Estimates, from a fitted model

# ML-estimated bandgap [eV]; ML-estimated mean atomic volume [Å³]; ML-estimated highest Γ-point phonon frequency [cm⁻¹]
Co$_2$SnTe$_3$: 0.25 22.1 230
Ba$_4$Si$_3$S$_9$Cl$_2$: 3.8 27.1 640
BaTi$_{0.82}$Zr$_{0.18}$O$_3$ [Pm$\bar{3}$m, #221]: 3.2 13.07 640
MgBiO2F: 3.5 13.22 620
LaHg5Cl3O5: 2.4 19.02 610
BaSnO$_2$: 2.5 20.1 550
Rb2AgP0.9Ta0.1S4: 2.6 27.8 590
Y$_2$C$_{2.7}$Ti$_{0.3}$N$_6$: 3.0 14.16 2200
Al0.89Ga0.11As: 2.2 22.6 380
CsCu: 2.4 41.7 170
NaSi1.96Sn0.04P3 [C2/c]: 1.8 20.7 560
CaHgSiSe$_4$: 2.5 25.8 440
SrLu2S4: 3.0 23.4 320
Ba$_3$GdInSe$_6$: 2.3 29.8 220
CuIr0.98Pt1.02Se4: 0.44 19.54 250
Cs$_4$BiCr$_3$Se$_7$: 0.77 31.2 290